* trigonal CsLiRuF₆ in P312: ML-r2SCAN meta-GGA valence-band hole effective mass within the ab plane 29 m_e
* rhombohedral ordered NaTa₀.₅Nb₀.₅O₃ in R3: ML-r2SCAN meta-GGA valence-band hole effective mass within the ab plane 4 m_e
* tetragonal Rb₃MnCl₇ in P4/mbm: ML-r2SCAN+U+rVV10 valence-band hole effective mass within the ab plane 6 m_e
* Li2O2 in P-62m: ML-r2SCAN meta-GGA valence-band hole effective mass within the ab plane 4 m_e
* tetragonal Fr₂KVOF₅ in I4mm: ML-r2SCAN+U valence-band hole effective mass within the ab plane 26 m_e
* trigonal SrMnGaF₆ in P-31c: ML-r2SCAN+U valence-band hole effective mass within the ab plane 19 m_e
* tetragonal Ge₂H₆Se in P4₃2₁2: ML-r2SCAN+rVV10 valence-band hole effective mass within the ab plane 2.4 m_e
* K2NaBiBr6 in R3: ML-r2SCAN+rVV10 valence-band hole effective mass within the ab plane 6 m_e
* tetragonal Sr₂CaRhO₆ in I4/m: ML-r2SCAN meta-GGA valence-band hole effective mass within the ab plane 2.9 m_e
* rhombohedral Na₃YTe₃ in R-3: ML-r2SCAN meta-GGA valence-band hole effective mass within the ab plane 1.4 m_e
* trigonal MgTiTeO₆ in P-31c: ML-r2SCAN meta-GGA valence-band hole effective mass within the ab plane 8 m_e
* rhombohedral Cd₃(CO₃)₂ in R-3c: ML-r2SCAN meta-GGA valence-band hole effective mass within the ab plane 1.5 m_e
* tetragonal CuMg₁₄NiO₁₆ in P4/mmm: ML-r2SCAN+U valence-band hole effective mass within the ab plane 6 m_e
* trigonal CaPdSO₆ in P312: ML-r2SCAN meta-GGA valence-band hole effective mass within the ab plane 4 m_e
* tetragonal ordered K₀.₅Li₀.₅NaS in P4mm: ML-r2SCAN+rVV10 valence-band hole effective mass within the ab plane 1.4 m_e
* tetragonal NaHCl₂ in I4/mcm: ML-r2SCAN+rVV10 valence-band hole effective mass within the ab plane 2.1 m_e
* BaAcO2Br in I4mm: ML-r2SCAN+rVV10 valence-band hole effective mass within the ab plane 1.7 m_e
* tetragonal ordered Sr₀.₅Ca₀.₅InGaO₄ in P4₁22: ML-r2SCAN+U valence-band hole effective mass within the ab plane 4 m_e
* tungsten bronze K₂LaNb₅O₁₅: ML-r2SCAN meta-GGA valence-band hole effective mass within the ab plane 5 m_e
* rhombohedral LaH₂Br in R-3m: ML-r2SCAN+rVV10 valence-band hole effective mass within the ab plane 0.4 m_e
* tetragonal Cs₂Ge₃ in I-4: ML-r2SCAN meta-GGA valence-band hole effective mass within the ab plane 2.6 m_e
* K2BaNb2O7 in I4/mmm: ML-r2SCAN meta-GGA valence-band hole effective mass within the ab plane 2.5 m_e
* tetragonal NaTlNiCl₆ in P4₂nm: ML-r2SCAN meta-GGA valence-band hole effective mass within the ab plane 5 m_e
* InMoSbO6 in P42nm: ML-r2SCAN meta-GGA valence-band hole effective mass within the ab plane 6 m_e
* rhombohedral AgTaBr₆ in R-3: ML-r2SCAN+rVV10 valence-band hole effective mass within the ab plane 1.8 m_e
* tetragonal K₂EuBr₂Cl₂ in I4/mmm: ML-r2SCAN+rVV10 valence-band hole effective mass within the ab plane 15 m_e
* ReMo2S6 in P-6m2: ML-r2SCAN+rVV10 valence-band hole effective mass within the ab plane 0.8 m_e
* trigonal CaAs₂O₆ in P-31m: ML-r2SCAN meta-GGA valence-band hole effective mass within the ab plane 7 m_e
* trigonal RbScGeBr₆ in P312: ML-r2SCAN+rVV10 valence-band hole effective mass within the ab plane 10 m_e
* rhombohedral sodium metaniobate in R-3: ML-r2SCAN meta-GGA valence-band hole effective mass within the ab plane 4 m_e
* rhombohedral K₂LiScCl₆ in R3: ML-r2SCAN+rVV10 valence-band hole effective mass within the ab plane 4 m_e
* tetragonal ordered Cs₀.₅Rb₀.₅NaS in P4mm: ML-r2SCAN+rVV10 valence-band hole effective mass within the ab plane 1.5 m_e